Machine-learning estimates, not calculations

crystal & theory & remark & ideal work of separation [J m-2] \\
\hline
Im-3m Na(110) on I-42d ZnSiAs2(110) & surrogate r²SCAN+rVV10 & this method failed a lab check: work of separation & 1.17 \\
Pm-3m Pd3Sn(100) on P63/mcm Zr5Al3C(10-10) & surrogate r²SCAN+rVV10 & - & 4.58 \\
tetragonal CuAu(001)/cubic Fe$_{4}$N(111) interface & surrogate r²SCAN+rVV10 & - & 3.58 \\
cubic HfN(100)/cubic GaSb(100) interface & surrogate r²SCAN+rVV10 & this method failed a lab check: work of separation & 1.74 \\
cubic SmRh(111)/hexagonal Co(0001) interface & surrogate r²SCAN+rVV10 & - & 3.29 \\
Pnma PtSi(101) on Cmcm NiB(111) & surrogate r²SCAN+rVV10 & - & 2.46 \\
tetragonal Pt$_{2}$Si(112)/tetragonal CuGaSe$_{2}$(101) interface & surrogate r²SCAN+rVV10 & this method failed a lab check: work of separation & 1.32 \\
P4/mmm FePt(001) on Fm-3m Au(110) & surrogate r²SCAN+rVV10 & - & 3.53 \\
hexagonal ThIr$_{5}$(10$\bar{1}$0)/cubic BP(100) interface & surrogate r²SCAN+rVV10 & this method failed a lab check: work of separation & 4.45 \\
tetragonal Nb$_{5}$Se$_{4}$(100)/rhombohedral BaTiO$_{3}$(11$\bar{2}$0) interface & surrogate r²SCAN+rVV10 & this method failed a lab check: work of separation & 0.55 \\
hexagonal HfB$_{2}$(10$\bar{1}$1)/hexagonal LaGa$_{2}$(10$\bar{1}$2) interface & surrogate r²SCAN+rVV10 & - & 2.27 \\
Cd(0001) on a TiC(110) (rock salt type) substrate & surrogate r²SCAN+rVV10 & this method has passed no lab check, and failed one on pairs that react & 2.13 \\
tetragonal NaMgAs(001)/cubic CaSe(100) interface & surrogate r²SCAN+rVV10 & - & 0.73 \\
P63/mmc Nb2GaC(0001) on Fm-3m Li2S(111) & surrogate r²SCAN+rVV10 & this method failed a lab check: work of separation & 1.1 \\
trigonal HfSe$_{2}$(0001)/monoclinic Cu$_{2}$SnS$_{3}$(010) interface & surrogate r²SCAN+rVV10 & - & 0.26 \\
C2/m CuAl(001) on P4/mmm MnPt(001) & surrogate r²SCAN+rVV10 & - & 3.67 \\